According to ML-r2SCAN+U, FeV3(NbO4)6 in R3 has a basal-plane hole effective mass of 7 m0.

At the ML-r2SCAN level, Co1 Hf1 Mn1 Ru1 in F-43m, cubic shows a net magnetization of 0.88 T.

At the ML-r2SCAN level, Cu8 Li3 in Immm, orthorhombic shows an absorption cross section per unit volume of a small sphere in water from 700 to 1350 nm of 2.1 μm²/μm³.

According to ML-r2SCAN, Ag4 Cd5 S9 Se2 Sn2 in I-42m, tetragonal has a F$_{vib}$(298 K) of -40 meV per atom.